formula	method	remark	ideal work of separation [J m⁻²]
zinc silicate (21-31) [R-3]/strontium orthovanadate (0001) [R-3m]	ML-r²SCAN+rVV10	this method failed a lab check	1.6
tungsten(110) [Im-3m]/Pt2Te3(0001) [R-3m]	ML-r²SCAN+rVV10	this method failed a lab check	2.0